Estimates, from a fitted model

# ML-estimated characteristic Debye temperature [K]; ML-estimated volume per atom [Å³]
Dy₆Zn₂₃, 306, 18.00
BaCu₃Ir₄O₁₂, 374, 11.07
LaMnSn₂, 224, 24.7
InB₂ (P6/mmm, no. 191), 433, 11.32
K₃InP₂ (C2/c, no. 15), 223, 31.5
FRh₂, 318, 12.98
Ca₃Pr₂O₆, 436, 15.15
Lu₂₆Rh₈Pt₉, 179, 21.8
Sb₂Ni₃.₄₃Co₀.₀₇S₂, 278, 15.92
Ti₅O₂C₃, 833, 10.21
Ti₂.₂Ni₂Sn₀.₈, 379, 14.79
Mg₂Ir₃B, 331, 13.58
Ce₂Pt₂Sn, 202, 23.8
F₀.₀₅O₀.₉₅, 208, 13.93
Pbam YMoC4, 552, 11.57
SrMgSn3, 200, 29.2
Zn2CO4, 396, 10.99
Ta₂V₃Si, 406, 14.74
CaOs₂, 264, 17.91
Ba5.76Sr0.24Cd2Ru3O12, 303, 15.98
Sm₀.₁₈Y₂.₈₂Pd, 186, 27.9
Sr2CuTe0.11W0.89O6, 363, 12.38
I4/mmm CaNi2Sb2, 253, 19.72
Sr₂Au₄.₇₅Al₄.₂₅, 227, 20.7